Machine-learning estimates, not calculations

| compound | functional | remark | result |
|---|---|---|---|
| Fm-3m Au(110) on R-3 BaSnF6(01-12) | ML-estimated r2SCAN+rVV10 | this method failed a lab check: work of separation | interface separation energy 0.46 J m-2 |
| Pd5B2(100)/SnO2(101) junction | ML-estimated r2SCAN+rVV10 | this method failed a lab check: work of separation | interface separation energy 3.11 J m-2 |
| CoSn2(100)/Tb(0001) junction | ML-estimated r2SCAN+rVV10 | - | interface separation energy 3.11 J m-2 |
| InS(010)/PbTi3O7(101) junction | ML-estimated r2SCAN+rVV10 | - | interface separation energy 0.86 J m-2 |
| WN(0001)/K2Te(110) junction | ML-estimated r2SCAN+rVV10 | this method failed a lab check: work of separation | interface separation energy 1.32 J m-2 |
| P63/mmc Zr(10-10) on P63/mmc Hf(0001) | ML-estimated r2SCAN+rVV10 | - | interface separation energy 3.61 J m-2 |
| ZrW2(110)/GdGaO3(100) junction | ML-estimated r2SCAN+rVV10 | this method failed a lab check: work of separation | interface separation energy 2.99 J m-2 |
| RhTe(10-11)/RbDyO2(10-14) junction | ML-estimated r2SCAN+rVV10 | this method failed a lab check: work of separation | interface separation energy 0.81 J m-2 |
| Cd(0001)/La2Zr2O7(110) junction | ML-estimated r2SCAN+rVV10 | this method failed a lab check: work of separation | interface separation energy 0.47 J m-2 |
| Zr(0001)/Sr-terminated orthorhombic perovskite-structured SrSnO3(010) stack | ML-estimated r2SCAN+rVV10 | this method failed a lab check: a work of adhesion's change between two substrates | work of interfacial separation per unit area 1.89 J m-2 |
| TiSe(10-10)/SiO2(001) [P4_12_12] junction | ML-estimated r2SCAN+rVV10 | this method failed a lab check: work of separation | interface separation energy 1.7 J m-2 |
| CdP2(010)/SiO2(110) [I-42d] junction | ML-estimated r2SCAN+rVV10 | - | interface separation energy 1.17 J m-2 |
| AuSn4(001)/trigonal Pr2O3(0001) junction | ML-estimated r2SCAN+rVV10 | this method failed a lab check: work of separation | interface separation energy 0.83 J m-2 |
| SrNbO3(010)/MgAl2O4(100) junction | ML-estimated r2SCAN+rVV10 | this method failed a lab check: work of separation | interface separation energy 2.48 J m-2 |
| Cmcm TlI(010) on P42/mnm MgSb2O6(101) | ML-estimated r2SCAN+rVV10 | - | interface separation energy 0.51 J m-2 |
| Bi2GeO5(100)/Cu3TaSe4(100) junction | ML-estimated r2SCAN+rVV10 | - | interface separation energy 0.55 J m-2 |
| Pt(001)/Ru-terminated caesium chloride-structured RuSi(111) stack | ML-estimated r2SCAN+rVV10 | this method has passed no lab check, and failed one on pairs that react | work of interfacial separation per unit area 4 J m-2 |
| I4/mcm Zr2Si(001) on Fd-3m ScNi2(100) | ML-estimated r2SCAN+rVV10 | - | interface separation energy 4.03 J m-2 |
| NbSe3(10-1)/ThN(100) junction | ML-estimated r2SCAN+rVV10 | - | interface separation energy 1.48 J m-2 |
| TmMg(110)/ScB2(10-11) junction | ML-estimated r2SCAN+rVV10 | - | interface separation energy 2.75 J m-2 |
| ScS(100)/RuSe2(100) junction | ML-estimated r2SCAN+rVV10 | this method failed a lab check: work of separation | interface separation energy 1.29 J m-2 |
| SrPd2(111)/LaZn(111) junction | ML-estimated r2SCAN+rVV10 | - | interface separation energy 2.45 J m-2 |
| CoSn(0001)/IrO2(101) junction | ML-estimated r2SCAN+rVV10 | - | interface separation energy 3.02 J m-2 |
| Nb(110) on MoB2(10−14) (rhombohedral MoB2 structure) | ML-estimated r2SCAN+rVV10 | this method has passed no lab check, and failed one on pairs that react | work of interfacial separation per unit area 5.09 J m-2 |
| Fm-3m Cu(111) on P4/mmm MnPt(110) | ML-estimated r2SCAN+rVV10 | - | interface separation energy 3.33 J m-2 |
| P-3m1 Ni2In3(0001) on Fm-3m Pb(111) | ML-estimated r2SCAN+rVV10 | - | interface separation energy 1.42 J m-2 |
| Co2MnSi(110)/LaOF(100) junction | ML-estimated r2SCAN+rVV10 | this method failed a lab check: work of separation | interface separation energy 1.2 J m-2 |
| Nb3Sn(110)/VH2(110) junction | ML-estimated r2SCAN+rVV10 | - | interface separation energy 4.4 J m-2 |
| Mo(111)/AlP(110) junction | ML-estimated r2SCAN+rVV10 | this method failed a lab check: work of separation | interface separation energy 2.56 J m-2 |
| Cr3C(010)/Ag3Sn(100) junction | ML-estimated r2SCAN+rVV10 | - | interface separation energy 3.38 J m-2 |
| LaNi2(100)/YZn(100) junction | ML-estimated r2SCAN+rVV10 | - | interface separation energy 2.83 J m-2 |
| Ni3Ge(111)/Nb5N6(0001) junction | ML-estimated r2SCAN+rVV10 | - | interface separation energy 2.61 J m-2 |